Learned estimates of DFT results for possibly hypothetical materials

At the ML-r2SCAN+U level, Sr<sub>3</sub>Pu<sub>2</sub>RhO<sub>9</sub> in C2 shows a minimum lattice thermal conductivity κ<sub>min</sub> of 0.97 W/m·K.